All values below are estimates from a machine-learned model of what the named method would give, not calculations or measurements. Some random noise has been added.

The ML-predicted r2SCAN value of the relaxed separation work for the Ni(001)-on-O-ended delafossite-type PtCoO2(0001) interface carrying 1.0e15 C atoms per square centimetre (remark: not checked against measurements) is 1.8 J/m2.
The predicted binding energy (energy released when two neutral defects form a neutral pair) for a complex of one Fe atom in an interstitial position and substitutional Ge on the B site at nearest-neighbour separation in BAs, using ML-predicted HSE06, is 0.3 eV.
For the work of separation (relaxed separated slabs minus the joined interface, per unit area, with the impurity on its preferred side) of Pb(001) on TiO2-ended cubic perovskite-type SrTiO3(001) with 1.3e15 atoms/cm² of H trapped beneath the film (remark: not checked against measurements), ML-predicted r2SCAN yields 0.0 J/m².
The neutral-state binding energy for Cr at a site normally held by Si immediately neighbouring one Na atom in place of a host Si atom in Si, according to ML-predicted HSE06, is 1.7 eV.
At the ML-predicted HSE06 level, the interstitial binding energy (relative to the existing neutral cluster and a distant neutral interstitial, positive if bound) for a complex of one vacancy and three Zn on adjoining lattice sites in Ge (Fd-3m) with interstitial Mo attached is 2.06 eV.
The ML-predicted r2SCAN+rVV10 result for the impurity-modified work of separation of an overlayer of NiAl(110) on rutile-type MgF2(110) with an amount of S equivalent to 2/3 ML at the buried interface (remark: this method failed a lab check: a work of adhesion's change between two substrates) is 0.24 J/m2.
Going by ML-predicted HSE06, the incremental interstitial binding energy for a single Na interstitial trapped by a monovacancy with two In substituted in its first shell in silicon (remark: all defects neutral) should be about 1.54 eV.
For a single Pt interstitial bound to a monovacancy with two Se substituted in its first shell in silicon (remark: all defects neutral), the interstitial trapping energy at the ML-predicted HSE06 level of theory is about 3.0 eV.
Question: For an extra Ti atom between lattice sites located at the Si(111)/RhSn boundary (remark: an idealized interface), what is the interfacial segregation energy (energy at the preferred interface site, taking the semiconductor interior as zero) in ML-predicted r2SCAN? Answer: about -2.1 eV.
Here the interfacial work of separation (both surfaces relaxed, impurity retained by the one that binds it more strongly) for tetragonal zirconia-type ZrO2(101) coated with Ir(111), with Si at 3/4 monolayer coverage at the boundary (remark: this method failed a lab check: a work of adhesion's change between two substrates) is given by ML-predicted r2SCAN+rVV10 as about 1.60 J/m².
The entry for Cr(110) on rock salt-type TaN(110) with 9.8e14 O atoms per square centimetre where the two meet (remark: not checked against measurements) records the ML-predicted r2SCAN interfacial work of separation (both surfaces relaxed, impurity retained by the one that binds it more strongly) as about 1.7 J/m2.
Using ML-predicted HSE06, we find that the binding energy (neutral pair relative to its separate neutral parts, positive if bound) for the nearest-neighbour configuration of the Ca_Ti substitutional defect and a single Ta interstitial in TiO2 (P42/mnm) is 5.19 eV.
For an adsorbed Ru atom with an added Cl atom on top of the layer as its nearest neighbour in monolayer MoS2, the binding energy (drop in energy from two distant neutral defects to one neutral pair) at the ML-predicted HSE06 level of theory is 3.4 eV.
[ML-predicted HSE06] The defect-pair binding energy (all species neutral, positive for attraction) for monoclinic HfO2 containing the O vacancy and one Sn atom in place of a host Hf atom as nearest neighbours is 0.5 eV.
ML-predicted HSE06 predicts the binding energy (separated minus paired, all defects neutral) for Hf occupying one Ge site paired with Re on a host lattice site at nearest-neighbour distance in Ge (Fd-3m) to be 1.2 eV.
If you need the interstitial-to-cluster binding energy for a vacancy whose nearest neighbours include four P in silicon after capturing a single Mo interstitial (remark: all defects neutral), ML-predicted HSE06 gives about 1.9 eV.
The predicted binding energy (cost of moving the two defects far apart, all species neutral) for the Ba-on-Ge substitution as a nearest neighbour of the Nb-on-Si substitution in SiGe, using ML-predicted HSE06, is about 3.2 eV.
Note on a cluster of one P and three Si substituted next to a vacancy in Ge (remark: all defects neutral): cumulative binding energy with ML-predicted HSE06 is 1.17 eV.
